Estimated by a model fitted to DFT

According to surrogate r2SCAN+rVV10, a hexagonal WS₂(0001)/cubic ScF₃(110) junction has an ideal work of separation (W_sep) of 0.19 J m⁻².

According to surrogate r2SCAN+rVV10, a hexagonal C(0001)/hexagonal Co(10-10) junction has an ideal work of separation (W_sep) of 0.45 J m⁻².

According to surrogate r2SCAN+rVV10, an orthorhombic ScGe(010)/monoclinic ZnAs₂(100) junction (remark: this method failed a lab check: work of separation) has an ideal work of separation (W_sep) of 1.08 J m⁻².

According to surrogate r2SCAN+rVV10, an orthorhombic Hf₃AlN(021)/monoclinic In₆S₇(001) junction (remark: this method failed a lab check: work of separation) has an ideal work of separation (W_sep) of 2.5 J m⁻².

At the surrogate r2SCAN+rVV10 level, an α-Pt₂Si(101)/α-GaGeTe(0001) junction (remark: this method failed a lab check: work of separation) shows an ideal work of separation (W_sep) of 1.1 J m⁻².

According to surrogate r2SCAN+rVV10, a cubic Nb₃Pt(110)/η′-Cu₆Sn₅(100) junction has an ideal work of separation (W_sep) of 3.53 J m⁻².

At the surrogate r2SCAN+rVV10 level, the ZrO₂(001) (tetragonal zirconia structure)–Fe(110) interface (remark: this method failed a lab check: a work of adhesion's change between two substrates) shows a separation work of 1.82 J m⁻².

At the surrogate r2SCAN+rVV10 level, I-43d Bi4Si3O12(110) on P42/nmc ZrO2(100) shows an ideal work of separation (W_sep) of 1.41 J m⁻².

According to surrogate r2SCAN+rVV10, an orthorhombic Rb₂Se₃(110)/β-Mg₂V₂O₇(001) junction has an ideal work of separation (W_sep) of 0.58 J m⁻².

According to surrogate r2SCAN+rVV10, a rhombohedral CdCl₂(0001)/cubic GaN(110) junction has an ideal work of separation (W_sep) of 0.33 J m⁻².

At the surrogate r2SCAN+rVV10 level, an α-V₃S(101)/rhombohedral B(01-12) junction (remark: this method failed a lab check: work of separation) shows an ideal work of separation (W_sep) of 4.01 J m⁻².

According to surrogate r2SCAN+rVV10, P6/mmm HfB2(11-20) on I4/mmm Sr4P2O(110) (remark: this method failed a lab check: work of separation) has an ideal work of separation (W_sep) of 1.45 J m⁻².

At the surrogate r2SCAN+rVV10 level, a tetragonal LaOF(001)/cubic BaZrO₃(100) junction shows an ideal work of separation (W_sep) of 1.72 J m⁻².

According to surrogate r2SCAN+rVV10, I4/mmm Y2BiO2(001) on I-43d Y2C3(100) has an ideal work of separation (W_sep) of 1.96 J m⁻².

At the surrogate r2SCAN+rVV10 level, a trigonal Ta₂C(10-10)/CsCl-type TbZn(100) junction shows an ideal work of separation (W_sep) of 4.35 J m⁻².

At the surrogate r2SCAN+rVV10 level, a cubic MgAg(110)/cubic RbCaF₃(110) junction (remark: this method failed a lab check: work of separation) shows an ideal work of separation (W_sep) of 0.74 J m⁻².

At the surrogate r2SCAN+rVV10 level, a C-type Pr₂O₃(110)/cubic AlAs(110) junction shows an ideal work of separation (W_sep) of 1.84 J m⁻².

At the surrogate r2SCAN+rVV10 level, Pnma IrGe(001) on Pm-3m ScPt3(100) shows an ideal work of separation (W_sep) of 3.3 J m⁻².

At the surrogate r2SCAN+rVV10 level, an orthorhombic Fe₃Al₂Si₄(010)/orthorhombic antiperovskite Sr₃SiO(100) junction (remark: this method failed a lab check: work of separation) shows an ideal work of separation (W_sep) of 1.54 J m⁻².

According to surrogate r2SCAN+rVV10, the LaAlO₃(11−20) (rhombohedral perovskite structure)–Rh(111) interface (remark: this method failed a lab check: a work of adhesion's change between two substrates) has a separation work of 1.47 J m⁻².

According to surrogate r2SCAN+rVV10, Os(0001) on BeAl2O4(100) (olivine structure) (remark: this method failed a lab check: a work of adhesion's change between two substrates) has a separation work of 1.57 J m⁻².

According to surrogate r2SCAN+rVV10, a cubic NiAl(110)/tetragonal BiOBr(001) junction (remark: this method failed a lab check: work of separation) has an ideal work of separation (W_sep) of 0.27 J m⁻².

According to surrogate r2SCAN+rVV10, a ZrSi2-type HfGe₂(010)/cubic Ba₃SnO(110) junction has an ideal work of separation (W_sep) of 1.17 J m⁻².

At the surrogate r2SCAN+rVV10 level, a tetragonal Mo₂B(001)/cubic KMgF₃(110) junction (remark: this method failed a lab check: work of separation) shows an ideal work of separation (W_sep) of 0.71 J m⁻².